{"compound": "rhombohedral Mg4TaN4", "space_group": "R-3m", "system": "(10-17) surface plane", "method": "ML-PBEsol", "work function [eV]": 3.12}
{"compound": "monoclinic Mn5Mo", "space_group": "C2/m", "system": "(010) surface plane", "method": "ML-r2SCAN", "work function [eV]": 4.30}